Estimates from a network trained on simulations for materials that may not exist (not calculations):

According to ML-HSE06 hybrid DFT, a tellurium vacancy in TeThS4 (Amm2) (remark: further charges may be stable) has a transition level above valence band (0/-1) of 0.8 eV. At the ML model of a dielectric-dependent hybrid + spin-orbit coupling level, the junction between β-Al1.5In0.25Ga0.25O3 and β-Al1.25In0.25Ga0.5O3, coherently strained to (−201)-oriented β-Al0.5Ga1.5O3 (remark: this method failed a lab check) shows a hole barrier from the first layer into the second of -0.1 eV. According to ML-HSE06, on the structure from r²SCAN, zircon-type cerium(IV) silicate has an electronic permittivity in HSE06 of 4.5. At the ML-r2SCAN meta-GGA level, the (101) surface plane of zinc thiogallate (ZnGa2S4) (P-42m) shows a surface energy of 0.6 J/m2. According to ML-HSE06 + spin-orbit coupling, the junction between InxAl1−xAs (x = 0.75) and GaAs, coherently strained to (001)-oriented GaAs (remark: this method failed a lab check) has an electron barrier from the first layer into the second of 0.2 eV. According to ML-r²SCAN with hybrid band edges, an a-Ti0.9Si0.1O2/GaSb stack (remark: a learned potential made the glass; this method failed a lab check) has an electron barrier of 0.9 eV. According to ML-r2SCAN meta-GGA, Fe3Al4Cu9P16 (P3m1) has an energy of formation of -0.3 eV/atom. At the ML-r2SCAN meta-GGA level, a SrB8O2(01-11) slab (P-3m1) shows a surface energy of 2.1 J/m2. At the ML-r2SCAN meta-GGA level, SrCa2O3 (Pmna) shows an estimated band gap of 4.0 eV. At the ML-RPBE level, the (151) surface of Mg6Ir (Cmcm) shows an adsorption energy of OH by RPBE of -1.6 eV. According to ML-r²SCAN+D4, CaBi2 (Imm2) has a shear modulus of 16 GPa. According to ML-DD-RSH-CAM, substitutional vanadium on the tellurium site in cubic zinc telluride (remark: further charges may be stable) has a transition level above valence band (+1/0) of 0.4 eV. At the ML model of a learned potential level, amorphous Ge-Te-Se-As-Sb (28 at.% Te, 16 at.% Se, 15 at.% As and 7 at.% Sb, balance Ge) shows a density of 5.1 g/cm³. At the ML-r²SCAN+U and HSE06 level, ordered K1.5Rb1.5H3PbO4 (P3m1) shows a static permittivity of 10. According to ML-r²SCAN+rVV10, a film of Mg(0001) on SrMoO4(001) (remark: this method failed a lab check) has a work of separation of 0.7 J/m². According to ML-HSE06 hybrid DFT, substitutional magnesium on the aluminum site in ordered In0.875Al0.125As (F-43m) (remark: further charges may be stable) has a transition level above valence band (0/-1) of 0.0 eV.